Output of a DFT surrogate for possibly hypothetical materials

| compound | space group | functional | Young's modulus [GPa] |
|---|---|---|---|
| Ni1 Rh4 Ti1 Zn2 | P4/mmm | ML-DFT (r2SCAN) | 242 |
| Ga7Pt9Rh47W | P3m1 | ML-DFT (r2SCAN) | 308 |